# Output of a DFT surrogate for possibly hypothetical materials (not calculations)

Calculations on Os3SnZn3 [P21/m, No. 11] with ML-DFT (r2SCAN) yield a plasma energy ħω_p of 3.2 eV.
Calculations on ZnNi2Zr [P63/mmc, No. 194] with ML-DFT (r2SCAN) yield a plasma energy ħω_p of 4.4 eV.